Estimated by a model fitted to DFT

formula & space group & case & theory & remark & result \\
\hline
rutile SnO2 & - & As substituting for O next to a vacant O site & ML-estimated HSE06 & - & energy released by the reaction As_O(+5) + v_O(+2) → As_O–v_O(+7) -2.23 eV \\
SiC & - & Hf_i, q = +1, 4H & ML-r2SCAN & - & migration barrier 2.08 eV \\
HfO2 & Pca21 & As atom at an interstitial site, q = 0, polar orthorhombic & ML-r2SCAN & - & long-range migration barrier 1.16 eV \\
diamond cubic Si & - & B on Si's site next to interstitial Be & estimated HSE06 & - & equilibrium binding energy at the conduction band's bottom 0.22 eV \\
HfSiO4 & I41/amd & Al_Si substitutional defect immediately neighbouring Ni substituting for Hf & surrogate HSE06 & - & binding energy evaluated at the conduction band's bottom -0.89 eV \\
BN & F-43m & Mg_B-Ni_i pair & surrogate HSE06 & - & binding energy in the neutral charge state 4.22 eV \\
crystalline InGaZnO4, with Ga and Zn ordered in rows & - & Al on Zn's site next to Sr on Ga's site & surrogate HSE06 & - & charge-conserving binding energy for Al_Zn(+1) + Sr_Ga(-1) → Al_Zn–Sr_Ga(0) 0.43 eV \\
α-quartz SiO2 & - & Cu atom at an interstitial site beside substitutional F on the O sublattice & surrogate HSE06 & shallow levels aren't counted & transition level above valence band (+2/0) 3.35 eV \\
bixbyite In2O3 & - & Cl_i interstitial paired with an oxygen atom at an interstitial site & ML-HSE06 & shallow levels aren't counted & transition level for +1/-1 relative to the VBM 1.95 eV \\
hexagonal La2O3 & - & Sr substituting for La beside Re replacing a La atom & ML-HSE06 & shallow levels aren't counted & ε(-3/-4) above the valence band maximum 5.13 eV \\
SiGe, ordered as zinc blende (the real alloy is random) & - & As on the Ge sublattice in the first coordination shell of As on the Ge sublattice & estimated HSE06 & - & binding energy (positive if they attract) (Fermi level at the conduction band's bottom) -0.07 eV \\
ZB GaAs & - & nearest-neighbour configuration of substitutional Cu on the Ga site and one C atom in place of a host Ga atom & estimated HSE06 & - & equilibrium binding energy at mid-gap 0.75 eV \\
MoS2 & P63/mmc & Ru on interstitial sites [+1], bulk 2H & surrogate r2SCAN & - & migration energy 1.19 eV \\
wurtzite ZnO & - & substitutional Hf on the Zn site immediately neighbouring a single Cl atom replacing O & surrogate HSE06 & - & association energy for Cl_O(+1) + Hf_Zn(+2) → Cl_O–Hf_Zn(+3) -1.31 eV \\
CdTe & F-43m & interstitial Mo atom [+1], zinc-blende & ML-predicted r2SCAN & - & kinetic barrier to long-range diffusion 0.76 eV \\
MgO & Fm-3m & I on the O site paired with a O vacancy with charge -1, rock-salt & ML-r2SCAN & - & hopping barrier for long-range diffusion 5.04 eV \\